Estimates, from a fitted model

For each compound: ML-estimated fundamental band gap [eV]; ML-estimated modulus of rigidity [GPa]
LiSiEuS4 is 1.99, 19
KBi0.2Au0.8I3 is 1.37, 5.7
KIn5PdO9 is 2.39, 53
SbInS3 (space group Pnma) is 1.67, 19
Ba2Sm0.7Nd0.3TaO6 is 4.38, 66
Sr(AuS)2 is 2.44, 14
In0.5Ga0.2As0.8P0.5 is 0.85, 29
Tl2Sn(SbTe3)2 is 0.27, 14
CdAsP3 (space group P21/c) is 0.92, 29
Na2Nb2CeInO9 is 2.56, 56
Gd2MoNiO6 is 1.00, 68
Sr3F3DyS3 is 3.16, 39
Tm2ZnO4 is 4.68, 63
ZnCu2O3 is 1.35, 43
Mo2SeBr2 is 1.56, 12
K2Co(PO4)2 (space group P21/c) is 2.58, 21